| crystal | symmetry | theory | result |
|---|---|---|---|
| Cl₄Cs₂GeH₂ | I4/mmm, no. 139 | ML-HSE06 hybrid DFT | predicted band gap with SOC 3.57 eV |
| Br₃F₂Li₅Sr₅Te₅ | R3̄m, no. 166 | ML-r2SCAN+rVV10 | mh (∥ ab) 0.54 m0 |